{"formula": "Ca2Rh4PtV4", "sg": "Fmmm", "xc": "ML-r²SCAN", "elastic constant C12 [GPa]": 91}
{"formula": "MoO12In3", "sg": "P4/mmm", "xc": "ML-r²SCAN", "ρλ [×10⁻¹⁶ Ω m²]": 67}
{"formula": "BaBS2F", "sg": "P4/nmm", "xc": "ML-r2SCAN+rVV10", "band gap pressure coefficient [meV/GPa]": -53}
{"formula": "Ba2Ga6O13", "sg": "C2/m", "xc": "ML-r2SCAN+U+rVV10", "Young's modulus [GPa]": 125}